Estimates, from a fitted model

# ML-estimated fundamental gap [electron volts]
TiV2O7: 2.35
zinc fluorosilicate: 9.23
EuYI4: 2.22
As1.2Sb0.8S3: 2.02
Pr2MgTm6La2S16: 2.17
Pnma Sc2PbSe4: 1.12
C2/m BiI0.9Br0.1: 0.24
Ba2SmInSe3.5Te1.5: 1.96
CsAgHfSe3: 1.36
CrBi2C2O8: 2.46
Cs2Ta2S6: 1.15
SrLa2ZnO5: 4.75
Ba0.6Sr0.4Si2: 1.21
Cd2CoMoO6: 1.95
GaAs0.9Bi0.1: 0.82
Ba0.25Sn0.75TiSe3: 0.52
MgGa1.8Al0.2Se4: 2.97
WSe0.3S1.7: 1.99
Ca0.1Ce0.9ErS3: 1.46
SrFePO: 0.38
P2_1/c Zn2TiSeO6: 3.66
SnH5CI2.8Br0.2N2: 1.58
SrYClO2: 5.61
Cd2InCuTe0.12Se3.88: 1.09
SnZn3O4: 2.64
Ba3Er2(TaO4)4: 3.98
Na3SBr: 3.46
Ta2TlS10As: 1.76
Cd2HP2O8: 5.24
I-4 Cu2ZnSn0.8Ge0.2S4: 1.58
Na14Mg1.4Mn0.6O9: 2.73
Mg2AgAlSe4: 2.87